Compound & Theory & Unrelaxed work of separation [J/m²] \\
\hline
ML PtSe$_2$/Nb$_2$CS$_2$ & ML-r2SCAN+rVV10 & 0.31 \\
ML PtS$_2$/NbN (100) & ML-r2SCAN+rVV10 & 1.98 \\
monolayer HfS2 on TiSe2 & ML-r2SCAN+rVV10 & 0.26 \\
ML α-In$_2$Se$_3$ (octahedral In down)/As (0001) & ML-r2SCAN+rVV10 & 0.29 \\
ML MoSSe (S side down)/Ir (100) & ML-r2SCAN+rVV10 & 1.89 \\
ML GeS/AuAl$_2$ (111) & ML-r2SCAN+rVV10 & 1.24 \\
monolayer Bi2Se3 on Au(100) & ML-r2SCAN+rVV10 & 0.76 \\
ML ZrSe$_3$/Mo (110) & ML-r2SCAN+rVV10 & 3.31 \\
ML GeSe/Pd (110) & ML-r2SCAN+rVV10 & 3.49 \\
ML BiOBr/VTe$_2$ & ML-r2SCAN+rVV10 & 0.23 \\
ML BiOBr/PtTe & ML-r2SCAN+rVV10 & 0.24 \\
monolayer PdSe2 on Pb(111) & ML-r2SCAN+rVV10 & 0.48 \\